Calculated results with some random noise added

Si (space group Fd-3m), Sn migration by the interstitial mechanism, diamond-cubic, charge 0 | approximate HSE06 (remark: In r2SCAN a form with the displaced host atom further from the guest, or the host further rearranged, lies up to 0.1 eV below the lowest compact form) | migration energy (in all three dimensions) 0.87 eV